Approximate values from a learned model for real and hypothetical materials

crystal & space group & case & theory & result \\
\hline
GaCrSe3 & Pnma & temperature: 300 K & ML-r2SCAN & lattice thermal conductivity κ_l in the absence of isotopic disorder 10.7 W/(m K) \\
KRbTa6O16 & Aea2 & - & ML-r2SCAN & average lattice thermal conductivity κ_L at 300 K without isotope scattering (Boltzmann transport equation, r2SCAN) 2.61 W/(m K) \\